Crystal, Space group, System, Theory, Activation barrier for hopping [eV]
Sr3P4, Fdd2, "P migration by the vacancy mechanism, charge: 3, path: the easiest", ML-HSE06 on a learned potential's paths, 1.1
C1 Os2, P-3m1, "Os vacancy diffusion, path: the easiest", ML-r2SCAN on a learned potential's paths, 3.2
ZnSiO3, P21/c, "Zn migration by the vacancy mechanism, charge: 2, path: the easiest", ML-HSE06 on a learned potential's paths, 0.8
Mo2W, Pbcn, "Mo migration by the vacancy mechanism, path: the easiest", ML-r2SCAN on a learned potential's paths, 1.4
Cd2 F9 Hg1 Tl3, P212121, "F_i migration, ion charge: -1, path: the easiest", ML-r2SCAN on a learned potential's paths, 0.3
CdSe, F-43m, "Cd migration by the vacancy mechanism, charge: 2, path: the easiest", ML-HSE06 on a learned potential's paths, 0.9
B1 Cr1 O4 Sr1, Pnma, "O_i migration, ion charge: -2, path: the easiest", ML-r2SCAN+U on a learned potential's paths, 0.6
Al1 Be1 Cu1 Mg1 S4, I-4, "Cu vacancy diffusion, ion charge: 1, path: the easiest", ML-HSE06 on a learned potential's paths, 1.1
Li14 Mn2 O9, P-3, "Li vacancy diffusion, ion charge: 1, path: the easiest", ML-HSE06 on a learned potential's paths, 0.6
Ag1 B2 Cu1 Se4, I-42d, "Cu vacancy diffusion, ion charge: 2, path: the easiest", ML-HSE06 on a learned potential's paths, 0.6
Cu3 Ni1 Si8, Pm-3m, "Si_i migration, path: the easiest", ML-r2SCAN on a learned potential's paths, 0.7
Co3 Cr1 O8, Cc, "Cr vacancy diffusion, ion charge: 2, path: the easiest", ML-HSE06 on a learned potential's paths, 2.3
Al10 Cu6 Hf3 Na2 O42 Ti7, C2/m, "Cu vacancy diffusion, ion charge: 2, path: the easiest", ML-HSE06 on a learned potential's paths, 1.9
Al9 Co12 Si4 Ti1, R3m, "Co_i migration, path: the easiest", ML-r2SCAN on a learned potential's paths, 0.7
Al1 Ga1 P2, P-4m2, "Al_i migration, ion charge: 3, path: the easiest", ML-HSE06 on a learned potential's paths, 1.3
Mg2 O9 Sr1 Zr3, Cc, "Mg vacancy diffusion, ion charge: 2, path: the easiest", ML-r2SCAN on a learned potential's paths, 2.2